At the ML-r2SCAN+U+rVV10 and HSE06 level, triclinic Ba4Mn4CrO28P7 [P1] shows a clamped-ion dielectric permittivity ε(∞) of 2.97. According to ML-r2SCAN, triclinic BiYWBaO6 [P-1] has an ε_elec from r2SCAN of 6.16. According to ML-r2SCAN, tetragonal Cu4Te5O12Cl4 [P4/n] has a clamped-ion dielectric permittivity ε(∞) of 4.67. At the ML-r2SCAN level, monoclinic CoCuTeO6 [Pc] shows a clamped-ion dielectric permittivity ε(∞) of 10.3. According to ML-r2SCAN, monoclinic RbSb3Se5 [P21/c] has an ε_elec from r2SCAN of 9.4. According to ML-HSE06, on the structure from r2SCAN+rVV10, orthorhombic Cu3CrAl3Te6Se3 [I212121] has a high-frequency dielectric constant (HSE06) of 9.6. According to ML-r2SCAN and r2SCAN+rVV10, monoclinic AmAgFr2Cl6 [P2/c] has a clamped-ion dielectric permittivity ε(∞) of 3.52. According to ML-r2SCAN, tetragonal ordered Hg0.25Cd0.75Te [I-42m] has an ε_elec from r2SCAN of 8.7. At the ML-HSE06 level, orthorhombic rubidium thiocyanate [Pbcm] shows a clamped-ion dielectric permittivity ε(∞) of 2.65. At the ML-r2SCAN level, Cs3NaMo2O8 [I41/amd] shows a clamped-ion dielectric permittivity ε(∞) of 2.76. At the ML-r2SCAN level, Al2Si2O7 [P21/c] shows a clamped-ion dielectric permittivity ε(∞) of 2.75. According to ML-HSE06, CuFeCrO4 [Imma] has a clamped-ion dielectric permittivity ε(∞) of 5.73. According to ML-r2SCAN, orthorhombic W2NdCsO8 [Cmm2] has an ε_elec from r2SCAN of 3.73. At the ML-r2SCAN level, monoclinic RuSc2PbS6 [C2/m] shows an ε_elec from r2SCAN of 10.5. At the ML-HSE06 level, monoclinic Pt3Ca2S8 [C2/m] shows a clamped-ion dielectric permittivity ε(∞) of 7.57. At the ML-HSE06 level, Mg2Al3FeRu2O12 [Cc] shows a clamped-ion dielectric permittivity ε(∞) of 4.64. At the ML-HSE06 level, cubic ordered GaSb0.25As0.75 [P-43m] shows a clamped-ion dielectric permittivity ε(∞) of 11.7. At the ML-r2SCAN level, CaMg2Si6O15 [Cmce] shows an ε_elec from r2SCAN of 2.50. According to ML-r2SCAN, orthorhombic CaSr3GeN4 [Pnna] has a clamped-ion dielectric permittivity ε(∞) of 5.44. At the ML-r2SCAN level, orthorhombic nickel tantalate [Pbcn] shows a clamped-ion dielectric permittivity ε(∞) of 5.20. At the ML-r2SCAN and r2SCAN+rVV10 level, SrZn(TeO3)2 [C2/c] shows a clamped-ion dielectric permittivity ε(∞) of 3.41. At the ML-HSE06 level, triclinic Mg2Sb2AsPO12 [P-1] shows a clamped-ion dielectric permittivity ε(∞) of 3.29. At the ML-r2SCAN level, TiNbPoP3O14 [Pc] shows a clamped-ion dielectric permittivity ε(∞) of 3.87. At the ML-r2SCAN level, trigonal InTbF4 [P3m1] shows a clamped-ion dielectric permittivity ε(∞) of 3.25. At the ML-HSE06 level, monoclinic Ti3Ba2O8 [C2/m] shows a clamped-ion dielectric permittivity ε(∞) of 4.12. According to ML-r2SCAN, cubic Ga5Bi3O12 [Ia-3d] has an ε_elec from r2SCAN of 5.11. According to ML-HSE06, clinohedrite (CaZnSiO4·H2O) has a clamped-ion dielectric permittivity ε(∞) of 2.78. At the ML-r2SCAN level, orthorhombic YPS [Pnma] shows a clamped-ion dielectric permittivity ε(∞) of 10.3. According to ML-r2SCAN and HSE06, monoclinic V2CuBaO7 [P21/c] has a clamped-ion dielectric permittivity ε(∞) of 3.74. According to ML-r2SCAN, tetragonal AlGa3Be2O8 [I4/mcm] has an ε_elec from r2SCAN of 3.51. According to ML-HSE06, monoclinic RuCa2F8 [C2/m] has a clamped-ion dielectric permittivity ε(∞) of 2.30. At the ML-r2SCAN and r2SCAN+rVV10 level, monoclinic tantalum oxide triiodide [C2] shows a clamped-ion dielectric permittivity ε(∞) of 6.06.